Estimates for ideal, clean interfaces

At the surrogate r2SCAN+rVV10 level, Rh(110) (Fm-3m) on a Mo₂N(101) (I4₁/amd) substrate shows an interface separation energy of 5.61 J m-2.
At the surrogate r2SCAN+rVV10 level, TiIr₃(100) (Pm-3m) on a Hf₂Si(211) (I4/mcm) substrate shows an interface separation energy of 5.65 J m-2.
According to surrogate r2SCAN+rVV10, Pm-3m LaPb3(100) on P63/mmc Lu(0001) has an interface separation energy of 2.26 J m-2.
At the surrogate r2SCAN+rVV10 level, ZrRh₃(111) (Pm-3m) on a PrMg₂(111) (Fd-3m) substrate shows an interface separation energy of 3.28 J m-2.
According to surrogate r2SCAN+rVV10, P42/mnm MoO2(001) on Pm-3m FeNi3(100) has an interface separation energy of 3.13 J m-2.
According to surrogate r2SCAN+rVV10, Fe₃Al(110) (Fm-3m) on a ZnSnP₂(110) (I-42d) substrate (remark: this method failed a lab check: work of separation) has an interface separation energy of 2.49 J m-2.
According to surrogate r2SCAN+rVV10, Co(100) (Fm-3m) on an AlTi₄N₃(0001) (P6₃/mmc) substrate has an interface separation energy of 5.58 J m-2.
At the surrogate r2SCAN+rVV10 level, Hf(0001) on an YAlO₃(010) substrate (remark: this method failed a lab check: a work of adhesion's change between two substrates) shows a work of interfacial separation per unit area of 3.17 J m-2.
According to surrogate r2SCAN+rVV10, Nb₅Se₄(110) (I4/m) on a TiSi(001) (Pnma) substrate has an interface separation energy of 1.51 J m-2.
At the surrogate r2SCAN+rVV10 level, Sm₂O₂S(01-11) (P-3m1) on a PtS(110) (P4₂/mmc) substrate shows an interface separation energy of 1.08 J m-2.
According to surrogate r2SCAN+rVV10, Pd₃Sn(111) (Pm-3m) on a Ti(10-11) (P6₃/mmc) substrate has an interface separation energy of 3.96 J m-2.
At the surrogate r2SCAN+rVV10 level, Fm-3m ScSe(100) on P4/mmm SrNb4O6(001) shows an interface separation energy of 1.11 J m-2.
At the surrogate r2SCAN+rVV10 level, Rh(100) (Fm-3m) on a Lu₂O₃(100) (Ia-3) substrate (remark: this method failed a lab check: work of separation) shows an interface separation energy of 1.59 J m-2.
At the surrogate r2SCAN+rVV10 level, Gd₃BiO₃(100) (C2/m) on a GaP(100) (F-43m) substrate shows an interface separation energy of 1.11 J m-2.
At the surrogate r2SCAN+rVV10 level, HfRu(100) (Pm-3m) on a RuTe₂(100) (Pa-3) substrate (remark: this method failed a lab check: work of separation) shows an interface separation energy of 2.89 J m-2.
According to surrogate r2SCAN+rVV10, Ca₃BiN(100) (Pm-3m) on a KHgF₃(100) (Pm-3m) substrate has an interface separation energy of 3.28 J m-2.
According to surrogate r2SCAN+rVV10, InS(010) (Pnnm) on a KBr(110) (Fm-3m) substrate has an interface separation energy of 0.41 J m-2.
According to surrogate r2SCAN+rVV10, P21/m Nb2Se3(10-1) on R-3 Mo3Te4(10-11) has an interface separation energy of 0.39 J m-2.
At the surrogate r2SCAN+rVV10 level, I4/mmm NbGa3(001) on I41/amd YSi2(001) shows an interface separation energy of 3.56 J m-2.
At the surrogate r2SCAN+rVV10 level, Nb₃Ge(100) (Pm-3n) on a Cu(111) (Fm-3m) substrate shows an interface separation energy of 3.31 J m-2.
At the surrogate r2SCAN+rVV10 level, InAs(100) (F-43m) on a ZnFe₂O₄(100) (Fd-3m) substrate shows an interface separation energy of 2.1 J m-2.
According to surrogate r2SCAN+rVV10, Ta₂GaC(0001) (P6₃/mmc) on a FeAs₂(001) (Pnnm) substrate (remark: this method failed a lab check: work of separation) has an interface separation energy of 4.3 J m-2.
According to surrogate r2SCAN+rVV10, Ag(111) (Fm-3m) on a Ca₂Ge(011) (Pnma) substrate (remark: this method failed a lab check: work of separation) has an interface separation energy of 1.3 J m-2.
According to surrogate r2SCAN+rVV10, PdCoO₂(01-15) (R-3m) on a Bi₁₂GeO₂₀(100) (I23) substrate (remark: this method failed a lab check: work of separation) has an interface separation energy of 1.52 J m-2.
At the surrogate r2SCAN+rVV10 level, P4/mbm Hf3Si2(100) on Pnma NiSi(001) shows an interface separation energy of 3.71 J m-2.
According to surrogate r2SCAN+rVV10, NbB(010) (Cmcm) on a LaSn₃(110) (Pm-3m) substrate has an interface separation energy of 3.04 J m-2.
At the surrogate r2SCAN+rVV10 level, Ccce AuSn4(010) on P42/ncm AuI(001) (remark: this method failed a lab check: work of separation) shows an interface separation energy of 0.23 J m-2.
According to surrogate r2SCAN+rVV10, P-6m2 MoC(11-20) on I41/amd YSi2(101) has an interface separation energy of 2.92 J m-2.
At the surrogate r2SCAN+rVV10 level, HfTe₂(0001) (P-3m1) on a Fe(100) (Im-3m) substrate shows an interface separation energy of 1.05 J m-2.
At the surrogate r2SCAN+rVV10 level, FePt(001) (P4/mmm) on a TmAu(100) (Pm-3m) substrate shows an interface separation energy of 3.84 J m-2.
At the surrogate r2SCAN+rVV10 level, Pm-3m HoRh(111) on P4/mmm MnGa(001) shows an interface separation energy of 3.51 J m-2.
According to surrogate r2SCAN+rVV10, NbAu₂(10-11) (P6/mmm) on a KF(100) (Fm-3m) substrate (remark: this method failed a lab check: work of separation) has an interface separation energy of 0.63 J m-2.